CdFeO5P (space group No. 9) by ML-r²SCAN+U → universal elastic anisotropy index 0.85